ML estimates for materials that may not exist.

a-Ge0.69Al0.31Ox was studied in ML-r2SCAN with HSE06's shift (remark: a learned potential made the glass; this method failed a lab check), where its estimated Eg (Tauc) equals 4.53 eV. Within ML-r2SCAN with HSE06's shift, amorphous Zr92Ga8 oxide (remark: a learned potential made the glass; this method failed a lab check) is found to have an estimated Eg (Tauc) of 5.08 eV. a-Hf0.73Ca0.27Ox was studied in ML-r2SCAN with HSE06's shift (remark: a learned potential made the glass; this method failed a lab check), where its estimated Eg (Tauc) equals 5.57 eV. a-S0.55As0.29Ga0.16 was studied in ML-r2SCAN with HSE06's shift (remark: a learned potential made the glass; this method failed a lab check), where its estimated Eg (Tauc) equals 1.80 eV. Within ML-r2SCAN with HSE06's shift, a-Si0.74Al0.15Zr0.11Ox (remark: a learned potential made the glass; this method failed a lab check) is found to have an estimated Eg (Tauc) of 5.95 eV. a-Se0.53La0.34In0.13 was studied in ML-r2SCAN with HSE06's shift (remark: a learned potential made the glass; this method failed a lab check), where its estimated Eg (Tauc) equals 2.23 eV. Within ML-r2SCAN with HSE06's shift, amorphous silicon magnesium oxynitride (Si0.91Mg0.09O1.413N0.331) (remark: a learned potential made the glass; this method failed a lab check) is found to have an estimated Eg (Tauc) of 5.88 eV. Within ML-r2SCAN with HSE06's shift, a-Al0.37Zr0.34Si0.29Ox (remark: a learned potential made the glass; this method failed a lab check) is found to have an estimated Eg (Tauc) of 5.57 eV.